Estimates, from a fitted model

compound | ML-estimated band gap [eV]
Y0.8Nd1.2Na0.3O2.92 | 5.21
N<sub>0.9</sub>S<sub>0.1</sub> | 4.24
titanium nitride (Ti<sub>3</sub>N<sub>4</sub>) | 0.89
CsTiP<sub>0.98</sub>V<sub>0.02</sub>O<sub>5</sub> | 3.20
sodium gallium thallium telluride (Na<sub>0.3</sub>GaTl<sub>0.7</sub>Te<sub>2</sub>) | 1.06
europium aluminum scandium selenide (EuAl<sub>1.8</sub>Sc<sub>0.2</sub>Se<sub>4</sub>) | 2.41
rubidium barium selenide (Rb<sub>2</sub>BaSe<sub>2</sub>) (Pnma) | 3.30
I-42m Cu<sub>2</sub>AgSbS<sub>4</sub> | 0.99
Li<sub>2</sub>CoS<sub>2</sub>RuO<sub>10</sub> | 2.24
cesium terbium oxide (CsTb<sub>3</sub>O<sub>5</sub>) (Pna2<sub>1</sub>) | 4.75
SbNbSe<sub>3</sub> | 0.51
strontium lead selenide (Sr<sub>0.34</sub>Pb<sub>0.66</sub>Se) | 1.27
SmBS<sub>0.75</sub>O<sub>2.25</sub> | 3.81
Cu2ZnSn0.43Si0.57S4 | 2.12
Cm ZnSnSeCu<sub>2</sub>Te<sub>3</sub> | 0.78
lead iodide (PbI<sub>4</sub>) | 1.64
lead indium sulfide (Pb<sub>0.9</sub>In<sub>0.1</sub>S) | 0.92
zinc aluminum tin selenide (Zn<sub>0.67</sub>Al<sub>2</sub>Sn<sub>0.33</sub>Se<sub>4</sub>) | 2.83
AgYGe<sub>5</sub>S<sub>12</sub> | 2.35
Ga<sub>2</sub>Ag<sub>2</sub>In<sub>2</sub>S<sub>3</sub>Cl<sub>8</sub> | 3.05
CsBi0.95Sb0.05S2 | 1.44
Hg<sub>3</sub>Te<sub>2</sub>F<sub>2</sub> | 2.20
thallium zinc selenide (Tl<sub>6</sub>ZnSe<sub>4</sub>) | 1.03
B<sub>5</sub>O<sub>10</sub>SmZn | 6.48